Estimates for ideal, clean interfaces

When chromium monoboride (111)/vanadium nitride (100) is calculated with ML-r2SCAN+rVV10, the separation work is 2.2 J m-2.